# Machine-learning estimates for real and hypothetical materials (not simulated directly)

| compound | symmetry | case | functional | remark | result |
|---|---|---|---|---|---|
| amorphous Te42Hf24Nb18Si16 oxide | - | - | ML-r2SCAN+rVV10 | a learned potential made the glass | ΔEf -2.4 eV per atom |
| GaBi₆GeO₁₂ | No. 148 | - | ML-r2SCAN meta-GGA | - | resistivity ρ at 300 K 58 μΩ cm |
| CaGe₂O₅ | No. 2 | Cu-for-Ca substitution (Cu_Ca) | ML-DD-RSH-CAM | further charges may be stable | trap level Et − Ev (0/-) 4.5 eV |
| ZrMg₃S₄ | No. 194 | - | ML-HSEsol | without LO-TO splitting | ω_max(Γ) 415 cm^-1 |
| BiLa₂O₅ | No. 5 | O-site vacancy (V_O) | ML-r2SCAN with HSE06 band edges | further charges may be stable | trap level Et − Ev (+/0) 1.1 eV |
| CuInCl₂ | No. 166 | - | ML-r2SCAN+rVV10 | - | predicted energy gap 1.8 eV |
| Cu₃CaO₄(110) surface | No. 123 | - | ML-r2SCAN+U | - | ionization potential (IP) 5.2 eV |
| Si₀.₃₄₃₇₅Ge₀.₆₅₆₂₅/Si₀.₀₉₃₇₅Ge₀.₉₀₆₂₅ interface, pseudomorphic on Si₀.₅Ge₀.₅(001) | - | - | ML-HSE06 with spin–orbit coupling | this method failed a lab check | band offset VBM(first layer) − VBM(second layer) -0.3 eV |
| Al₀.₄₁Si₀.₃Ta₀.₂₉O₁.₉₄ glass | - | - | ML-r2SCAN meta-GGA | a learned potential made the glass | predicted band gap Eg including band-tail states 3.8 eV |
| IrBe | P-6m2 | (11-22) surface | ML-r2SCAN meta-GGA | - | surface energy 2.7 J/m^2 |
| WSi₂(110)/ML MoS₂ junction | - | - | ML-r2SCAN+rVV10 with HSE06 band edges | this method failed a lab check | Schottky barrier height for electrons 0.5 eV |
| HfCuAl2 | P4/mmm | (211) surface | ML-RPBE | - | energy of adsorption of CO (GGA-RPBE) -1.7 eV |